# Estimates from a network trained on simulations for known or invented materials

Q: What does ML-r2SCAN+rVV10 with HSE06 band edges give for a film of SrF2(110) on CsICl2(12-32)?
A: The valence band offset of SrF2 with respect to CsICl2 is -2.36 eV.

Q: What does ML-r2SCAN+rVV10 give for InNbO4(11-1) on top of YBr3(11-20) [P63/m] (remark: this method failed a lab check)?
A: The work of separation is 0.29 J/m^2.

Q: What does ML-r2SCAN, quasi-harmonic to first order give for Ho2GaSi (Cc)?
A: The r2SCAN-calculated average linear thermal expansivity at T = 300 K is 10.6 ppm/°C.

Q: What does ML-HSE06 give for SbPO4·H2O (C2/c, monoclinic)?
A: The optical dielectric constant is 3.01.

Task: estimate the ML-r2SCAN result for the CuHf–a-ZrO2 interface (remark: a learned potential made the glass; this method failed a lab check).
Answer: EWF 3.74 eV

Q: What does ML-r2SCAN+rVV10 give for CuIrS4 (P-1, triclinic)?
A: The plasma energy is 0.97 eV.

Q: What does ML-r2SCAN+rVV10 give for Y6PtTe2 (Pnma, orthorhombic)?
A: The heat of formation is -1.05 eV per atom.

Q: What does ML-HSE06 + SOC give for the InAs/In0.6875Al0.1875Ga0.125As0.8125Sb0.1875 heterojunction, (001) orientation, at the in-plane lattice constant of In0.625Al0.375As (remark: this method failed a lab check)?
A: The conduction band offset of In0.6875Al0.1875Ga0.125As0.8125Sb0.1875 with respect to InAs is 0.32 eV.

Q: What does ML-r2SCAN give for Ni39Zn35N26 glass (remark: a learned potential made the glass; the modulus is about 15% above a fully relaxed glass's)?
A: The E is 94 GPa.

Q: What does ML-r2SCAN+rVV10 with HSE06 band edges give for Pb(001) in contact with BaO(110) (rock salt structure)?
A: The electron barrier height is 0.59 eV.

Q: What does ML-HSE06 on a learned potential's paths give for diffusion of interstitial radium in Ra3La(CN2)2F5 (Cm, monoclinic) (ion charge: 2, path: the easiest)?
A: The migration barrier is 0.76 eV.

Q: What does ML-r2SCAN+rVV10 give for MgBe2Te2Se (P3m1, trigonal)?
A: The effective mass of electrons is 0.42 m0.

Task: estimate the ML model of the study of adsorption in HSE06 (starting from r2SCAN's structures) result for the (100) surface of Li9Si20N30 (C2/m).
Answer: HSE06 adsorption energy of Cl -1.15 eV

Task: estimate the ML-r2SCAN result for the GeHf–a-Al2O3 interface (remark: a learned potential made the glass; this method failed a lab check).
Answer: EWF 3.87 eV

Task: estimate the ML-r2SCAN result for the Rh_Fe–Fe_Rh double antisite in Fe2RhIr9 (P4/mmm, tetragonal) (charge: 0).
Answer: formation energy of a pair of neighbouring anti-site defects -0.17 eV

Q: What does ML-r2SCAN give for the (331) surface of MgS (Fm-3m)?
A: The γ_surf is 0.78 J/m^2.

Task: estimate the ML-DD-RSH-CAM result for a sulfur-on-mercury antisite in HgSr2S3 (Fdd2, orthorhombic) (remark: further charges may be stable).
Answer: (+/0) defect level above the top of the valence band 1.06 eV

Task: estimate the ML-r2SCAN+rVV10 result for I3Br3N4O28 (Cm, monoclinic).
Answer: mh* 10.7 m0

Q: What does ML-r2SCAN+rVV10 give for KSi2Se4 (110) (C2/m, monoclinic) (from the bulk band edges)?
A: The ionization potential (IP) is 5.15 eV.

Q: What does ML-HSE06 + SOC give for GaAs0.375P0.625/GaP on InP(001) (remark: this method failed a lab check)?
A: The conduction band offset of GaP with respect to GaAs0.375P0.625 is -0.11 eV.

Q: What does ML-r2SCAN give for TiGeO3 (111) (P4mm, tetragonal) (from the bulk band edges)?
A: The ionization potential (IP) is 5.60 eV.

Task: estimate the ML-r2SCAN+U result for Lu2CuNiO5 (Pmc21, orthorhombic).
Answer: predicted energy band gap 1.16 eV

Q: What does ML-r2SCAN+rVV10 give for SiO2-ZnO-Y2O3 glass (31.7 mol% ZnO and 5.8 mol% Y2O3, balance SiO2) (remark: a learned potential made the glass)?
A: The E is 74 GPa.

Task: estimate the ML-r2SCAN+rVV10 on a learned potential's paths result for iodine diffusion via vacancies in Zn4Sb5I (I-4, tetragonal) (ion charge: 1, path: the easiest).
Answer: migration barrier 1.81 eV

Task: estimate the ML-r2SCAN result for amorphous As41Sc33Al26 oxide (remark: a learned potential made the glass).
Answer: predicted band gap including tail states 3.76 eV

Task: estimate the ML-r2SCAN result for MnGe3O8 (001) (Immm, orthorhombic).
Answer: ionization potential (IP) 7.80 eV

Q: What does ML-r2SCAN give for SiO2-La2O3-HfO2 glass (30.4 mol% HfO2 and 17 mol% La2O3, balance SiO2) (remark: a learned potential made the glass)?
A: The static relative permittivity is 12.7.

Q: What does ML-r2SCAN+rVV10 give for a neutral oxygen monovacancy in LiZrF6·4H2O (P21/c, monoclinic) (O-rich limit)?
A: The formation enthalpy is 3.21 eV.

Q: What does ML-HSE06 give for indium monoantimonide (21-30) (P63mc, hexagonal) (from the bulk band edges)?
A: The ionization potential (IP) is 4.76 eV.

Q: What does ML-r2SCAN+rVV10 give for Pd3Ag13 (103) (Amm2, orthorhombic)?
A: The γ_surf is 1.36 J/m^2.

Task: estimate the ML-r2SCAN result for an amorphous SiO2/HfO2 gate stack with 50% Be–50% In oxide dipole layer (remark: a learned potential made the glass; this method failed a lab check; the HfO2 is largely crystalline).
Answer: ΔVth -0.038 V

Task: estimate the ML-r2SCAN result for Ba5Ge3 (P63/mcm, hexagonal) (remark: without LO-TO splitting).
Answer: highest optical phonon frequency at Γ 155 cm⁻¹